Properties predicted by machine learning for possibly hypothetical materials (not calculations):

[ML-HSE06] Na2LaScTe4 [P2/m], sodium-on-scandium antisite (remark: further charges may be stable): (+/0) defect level above the top of the valence band = 0.05 eV
[ML-r2SCAN+rVV10 with HSE06 band edges] CuAu(101) on niobium pentoxide (100) (B-type pentoxide type): barrier height Φ_Bn = 0.36 eV